compound & space group & system & method & remark & result \\
\hline
Fr$_4$Ca$_3$H$_{10}$(010) surface & Cmce & from the bulk band edges & ML-r2SCAN & - & VBM depth below vacuum 3.76 eV \\
1L-BiOBr on a Hf(0001) electrode & - & - & ML-r2SCAN+rVV10 with HSE06 band edges & this method failed a lab check & Φ$_{Bn}$ -0.69 eV \\